compound, symmetry, functional, ε2^inter(5 eV)
W4Rh3RuFe3Sc, "I4/mmm, #139", ML-r2SCAN meta-GGA, 13
Mo4Fe17Ti2Ta12Hf3, "C2, #5", ML-r2SCAN meta-GGA, 13
Ag2Au3Zr2, "C2/m, #12", ML-r2SCAN meta-GGA, 10
PbTi4C3, "P63/mmc, #194", ML-r2SCAN meta-GGA, 12
Cu3Ni2La3, "P-62m, #189", ML-r2SCAN meta-GGA, 5.9
Ti3ZrGeC3, "P63/mmc, #194", ML-r2SCAN meta-GGA, 12
AgPt3Ba2Ge4, "P2/m, #10", ML-r2SCAN meta-GGA, 7.0
TiScY2O, "P4/mmm, #123", ML-r2SCAN meta-GGA, 4.7
Tb11Cd6Sn3Rh4, P-4m2, ML-r2SCAN meta-GGA, 7.2
Ga5Mg3Ba, "Cmcm, #63", ML-r2SCAN meta-GGA, 4.0
Ta8WNb2, "C2/m, #12", ML-r2SCAN meta-GGA, 18
Pt3Ga2, "R-3m, #166", ML-r2SCAN meta-GGA, 7.6